A fitted model's guesses for possibly hypothetical materials (not first-principles results).

[ML-r2SCAN+U] Mg24HgCd4Ni3O32 [I4/mmm, No. 139]: largest atomic moment = 1.72 μB